LiGeNbO₅ in #14 by ML-r2SCAN meta-GGA => estimated bandgap volume deformation potential αV -1.3 eV
ordered CuGaSe₀.₅Te₁.₅ in #5 by ML-r2SCAN meta-GGA => estimated bandgap volume deformation potential αV -4.5 eV
Sr₂AgPdO₆ in #14 by ML-r2SCAN meta-GGA => estimated bandgap volume deformation potential αV -0.6 eV
K₂PdHgH₆ in #146 by ML-r2SCAN meta-GGA => estimated bandgap volume deformation potential αV 1.2 eV
Ge₁₄H₁₄F₂N₄Pb in #13 by ML-r2SCAN+rVV10 => estimated bandgap volume deformation potential αV 1.6 eV
Ba₃Lu(BO₃)₃ in #148 by ML-r2SCAN+U => estimated bandgap volume deformation potential αV -4.6 eV
NaHfF₆ in #83 by ML-r2SCAN meta-GGA => estimated bandgap volume deformation potential αV 0.4 eV
sodium octafluorotantalate (Na₃TaF₈) in #15 by ML-r2SCAN meta-GGA => estimated bandgap volume deformation potential αV -0.2 eV